Surrogate-model predictions

* Cu₆Sn₅(100) [C2/c] on top of Co(100) [Fm3̄m]: surrogate r2SCAN+rVV10 work of separation 2.97 J/m²
* Dy(0001) [P6₃/mmc] on top of MnIr(101) [P4/mmm]: surrogate r2SCAN+rVV10 work of separation 3.62 J/m²
* Ta₂C(0001) [P3̄m1] on top of NdOBr(001) [P4/nmm]: surrogate r2SCAN+rVV10 (remark: this method failed a lab check: work of separation) work of separation 0.66 J/m²
* LaZn(111) [Pm3̄m] on top of YAg(110) [Pm3̄m]: surrogate r2SCAN+rVV10 work of separation 1.88 J/m²
* NbPd₃(001) [I4/mmm] on top of LiF(100) [Fm3̄m]: surrogate r2SCAN+rVV10 (remark: this method failed a lab check: work of separation) work of separation 0.86 J/m²
* Ti₃SiC₂(0001) [P6₃/mmc] on top of HoMg(100) [Pm3̄m]: surrogate r2SCAN+rVV10 work of separation 3.46 J/m²
* LaMg₃(110) [Fm3̄m] on top of CdS(110) [F4̄3m]: surrogate r2SCAN+rVV10 (remark: this method failed a lab check: work of separation) work of separation 1.61 J/m²
* CuFeO₂(011̄2) [R3̄m] on top of Cu₂CdSnTe₄(001) [I4̄2m]: surrogate r2SCAN+rVV10 work of separation 0.65 J/m²